Estimates, from a fitted model

ML-estimated Young's modulus [GPa]:
AlNbPt₄VY₂ is 164
Nb₀.₆Ta₀.₄C is 494
Er₂Gd₃Si₅ is 144
B₇N₃Ti₇Zr₃ is 407
Ti0.54Zr0.46B2 is 549
Hf0.07Ta0.93B is 509
Cd₂Ge is 66
LuP₂Ru₂ is 247
CrFe₃ is 238
Hf₀.₁Nb₀.₉B₂ is 532
Ni₄PtSi₅ is 208
AgBiO₂ is 53
TiVY is 73
CrMoNb is 195
Fe₃.₁Ge₀.₉N₀.₈₆ is 201
AsGa₂Ni₅ is 161